Machine-learning estimates, not calculations

With ML-predicted r2SCAN+rVV10, we obtain for a ZrIr₃ (100) [Pm3̄m]/TiTe₂ (0001) [P3̄m1] junction a work of separation of 1.9 J/m².